Surrogate-model predictions

[ML-r2SCAN+rVV10] SrSe(100) covered by FePt(001) (remark: this method failed a lab check: work of separation): work of separation = 1.24 J/m²
[ML-r2SCAN+rVV10] ferroelectric orthorhombic ZrO2(100) covered by GdGaO3(100): work of separation = 2.13 J/m²